A fitted model's guesses for possibly hypothetical materials (not first-principles results).

Q: What does ML-r2SCAN with HSE06 band edges give for a niobium dopant on a hafnium site (Nb<sub>Hf</sub>) in hafnium oxide in #29 (in the growth environment that most promotes this defect) (remark: further charges may be stable)?
A: The defect formation energy at mid-gap is 0.52 eV.

Q: What does ML-r2SCAN+rVV10 give for K<sub>4</sub>SiSe<sub>4</sub> in #137?
A: The E<sub>form</sub> is -1.26 eV atom⁻¹.